Sc2SbIn [P4/mmm], (100) surface by ML-DFT (r2SCAN) -> vacuum work function 3.91 eV
orthorhombic NbWB₂(010) [Pmc2₁, no. 26] by ML-DFT (r2SCAN) -> vacuum work function 4.33 eV
VFePd2 [P4/mmm], (110) surface by ML-DFT (r2SCAN) -> vacuum work function 4.33 eV
orthorhombic SiZr₂N₃(105) [Immm, no. 71] by ML-DFT (r2SCAN) -> vacuum work function 2.97 eV